Estimated by a model fitted to DFT

Fm-3m Cs2SnCl6(111) on R3m KBrO3(11-20) | ML-predicted r2SCAN+rVV10 | work of separation: 0.3 J/m²
cubic Cu3Au(111) deposited on trigonal PtTe2(0001) | ML-predicted r2SCAN+rVV10 | work of separation: 1.3 J/m²
cubic Ag2MoO4(111) deposited on trigonal ZrSe2(0001) | ML-predicted r2SCAN+rVV10 | work of separation: 0.5 J/m²
tetragonal MoO2(101) deposited on cubic HoRh(110) | ML-predicted r2SCAN+rVV10 | work of separation: 2.9 J/m²
Fm-3m ScSb(100) on P63/mmc NiAs(10-10) | ML-predicted r2SCAN+rVV10 | work of separation: 1 J/m²
cubic Al(100) deposited on cubic Cr3Si(100) | ML-predicted r2SCAN+rVV10 | work of separation: 3.5 J/m²
orthorhombic MoO3(100) deposited on tetragonal CuInSe2(101) | ML-predicted r2SCAN+rVV10 | work of separation: 0.3 J/m²
tetragonal WB(001) deposited on monoclinic TaSe3(10-1) | ML-predicted r2SCAN+rVV10 | work of separation: 0.8 J/m²
Fm-3m TaC(100) on Pnma Sr2Si(001) | ML-predicted r2SCAN+rVV10 (remark: this method failed a lab check: work of separation) | work of separation: 1 J/m²
cubic TaC(100) deposited on monoclinic Pb2O3(100) | ML-predicted r2SCAN+rVV10 (remark: this method failed a lab check: work of separation) | work of separation: 1.8 J/m²
Fd-3m LaNi2(111) on Pm-3m Ti3AlN(111) | ML-predicted r2SCAN+rVV10 | work of separation: 2.6 J/m²
Fd-3m SrPd2(100) on Fd-3m LaMg2(100) | ML-predicted r2SCAN+rVV10 | work of separation: 2.5 J/m²
hexagonal LaCu2(0001) deposited on rhombohedral NiS(10-11) | ML-predicted r2SCAN+rVV10 | work of separation: 3.3 J/m²
RuAl(110) on TiO2(110) (rutile structure) | ML-predicted r2SCAN+rVV10 (remark: this method failed a lab check: a work of adhesion's change between two substrates) | work of separation: 1.6 J/m²
Pb(111) on C-ended Ti3AlC(111) (antiperovskite structure) | ML-predicted r2SCAN+rVV10 (remark: this method has passed no lab check, and failed one on pairs that react) | work of separation: 1.8 J/m²
tetragonal TaMoN(001) deposited on cubic BeS(100) | ML-predicted r2SCAN+rVV10 (remark: this method failed a lab check: work of separation) | work of separation: 1.4 J/m²
cubic LuRh2(111) deposited on trigonal ZrTe2(0001) | ML-predicted r2SCAN+rVV10 | work of separation: 1.7 J/m²
tetragonal Sr2TiO4(001) deposited on hexagonal AlN(10-10) | ML-predicted r2SCAN+rVV10 | work of separation: 1.4 J/m²
cubic NbIr3(110) deposited on orthorhombic Sr2PdO3(001) | ML-predicted r2SCAN+rVV10 (remark: this method failed a lab check: work of separation) | work of separation: 2.1 J/m²
tetragonal ZrAl3(101) deposited on orthorhombic LaYO3(001) | ML-predicted r2SCAN+rVV10 (remark: this method failed a lab check: work of separation) | work of separation: 1.7 J/m²
cubic Fe(110) deposited on hexagonal NbSi2(0001) | ML-predicted r2SCAN+rVV10 | work of separation: 4.9 J/m²
tetragonal MoSi2(001) deposited on orthorhombic ScAlN2(010) [wurtzite (10-10)] | ML-predicted r2SCAN+rVV10 (remark: this method failed a lab check: work of separation) | work of separation: 2.5 J/m²
cubic PtAl(100) deposited on trigonal PtSe2(0001) | ML-predicted r2SCAN+rVV10 | work of separation: 0.9 J/m²
rhombohedral Bi3Se4(0001) deposited on cubic NiSi2(111) | ML-predicted r2SCAN+rVV10 | work of separation: 0.8 J/m²
Aea2 Si2CN4(100) on R-3c RhF3(10-14) | ML-predicted r2SCAN+rVV10 | work of separation: 2.2 J/m²
P4/mmm MnPt(110) on P63/mmc Tc(10-11) | ML-predicted r2SCAN+rVV10 | work of separation: 4.6 J/m²
cubic Ta(110) deposited on cubic TaC(100) | ML-predicted r2SCAN+rVV10 | work of separation: 4.2 J/m²
tetragonal Hf5Te4(110) deposited on orthorhombic Pd2B(010) | ML-predicted r2SCAN+rVV10 | work of separation: 1.8 J/m²
orthorhombic YGe3(001) deposited on orthorhombic Y3Ge5(011) | ML-predicted r2SCAN+rVV10 | work of separation: 1.7 J/m²
cubic Na(110) deposited on cubic NdSb(100) | ML-predicted r2SCAN+rVV10 | work of separation: 0.6 J/m²
cubic VH2(111) deposited on monoclinic BiVO4(010) | ML-predicted r2SCAN+rVV10 (remark: this method failed a lab check: work of separation) | work of separation: 1.4 J/m²
cubic Pd(100) deposited on cubic Nb3Pt(100) | ML-predicted r2SCAN+rVV10 | work of separation: 4.7 J/m²